rhombohedral Sr4BiAsI2 (space group #160) was studied in ML-DFT-HSE06, where its predicted bandgap equals 1.6 eV. KNiNpSe3 (space group P21/m) was studied in ML-DFT-HSE06, where its predicted bandgap equals 0.1 eV. Within ML-DFT-HSE06, tetragonal K9MoW2O9F9 (space group #81) is found to have a predicted bandgap of 5.0 eV. Within ML-DFT-HSE06, trigonal PbSnCl4 (space group #162) is found to have a predicted bandgap of 3.4 eV. Within ML-DFT-HSE06, Te2Mo2W4Se9S (space group P-4) is found to have a predicted bandgap of 1.2 eV. Within ML-DFT-HSE06, Ag2V3SbS6 (space group P-62m) is found to have a predicted bandgap of 0.0 eV. Zn8AgGe2P3O20 (space group P2) was studied in ML-DFT-HSE06, where its predicted bandgap equals 3.4 eV. Within ML-DFT-HSE06, tetragonal Ag2SnCuTe4 (space group #115) is found to have a predicted bandgap of 0.0 eV. Within ML-DFT-HSE06, tetragonal Fr2MnTlFeCl10 (space group #123) is found to have a predicted bandgap of 1.2 eV. trigonal K4Pt3O3(TeO3)2 (space group #157) was studied in ML-DFT-HSE06, where its predicted bandgap equals 2.3 eV. tetragonal NaAlSi2As4 (space group #112) was studied in ML-DFT-HSE06, where its predicted bandgap equals 0.7 eV. tetragonal Ag2BaO2 (space group #139) was studied in ML-DFT-HSE06, where its predicted bandgap equals 2.2 eV. monoclinic C8H14CuN4O6 (space group #4) was studied in ML-DFT-HSE06, where its predicted bandgap equals 4.0 eV. Within ML-DFT-HSE06, BaRu(OsO4)2 (space group C2/m) is found to have a predicted bandgap of 1.0 eV. Within ML-DFT-HSE06, tetragonal MgSc8Zn3N12 (space group #119) is found to have a predicted bandgap of 0.0 eV. Within ML-G0W0 with spin-orbit coupling, triclinic bismuth orthotantalate (space group #1) is found to have a predicted bandgap of 4.2 eV. Within ML-DFT-HSE06, rhombohedral CoIr2SeS3 (space group #166) is found to have a predicted bandgap of 1.5 eV. Mg11Cd6PbSe6S12 (space group P1) was studied in ML-HSEsol, where its predicted bandgap equals 2.5 eV. tetragonal Th2Sc14CoN17 (space group #115) was studied in ML-DFT-HSE06, where its predicted bandgap equals 0.1 eV. rhombohedral PbRh6Hf(PrO3)8 (space group #148) was studied in ML-DD-r²SCANH with spin-orbit coupling (remark: 4f levels left out), where its predicted bandgap equals 2.3 eV. Within ML-DFT-HSE06, rhombohedral ScZnAsS (space group #166) is found to have a predicted bandgap of 0.9 eV. Within ML-DFT-HSE06, hexagonal Zn2VO4(OH) (space group #174) is found to have a predicted bandgap of 4.3 eV. In31BiTe32As16 (space group Cm) was studied in ML-HSEsol, where its predicted bandgap equals 0.9 eV. orthorhombic Ce2HfScAg3O9 (space group #63) was studied in ML-G0W0 with spin-orbit coupling, where its predicted bandgap equals 3.1 eV. Within ML-G0W0 with spin-orbit coupling, tetragonal CsNa4Au3S3O (space group #129) is found to have a predicted bandgap of 3.2 eV. Within ML-DFT-HSE06, tetragonal ScAgTeS (space group #122) is found to have a predicted bandgap of 2.0 eV. Within ML-DFT-HSE06, monoclinic RbPrPdO3 (space group #12) (remark: 4f levels left out) is found to have a predicted bandgap of 2.2 eV. Within ML-DFT-HSE06, trigonal Sc2V3Te5S4 (space group #156) is found to have a predicted bandgap of 0.0 eV. Within ML-DFT-HSE06, CoOs2Br12 (space group P-1) is found to have a predicted bandgap of 1.0 eV. Within ML-HSE06 with spin-orbit coupling, cubic Th3SbAs3 (space group #198) is found to have a predicted bandgap of 0.3 eV. hexagonal Ag3MnF7 (space group #194) was studied in ML-DFT-HSE06, where its predicted bandgap equals 2.3 eV. Rb3InBi2O6 (space group P-3m1) was studied in ML-DFT-HSE06, where its predicted bandgap equals 3.8 eV.